These calculated values have been blurred a little, so none is exact

polar orthorhombic HfO2, carbon on the oxygen site next to lanthanum in place of one hafnium atom by approximate HSE06 -> binding energy (positive if they attract) (C_O(+2) + La_Hf(-1) → C_O–La_Hf(+1)) 1.41 eV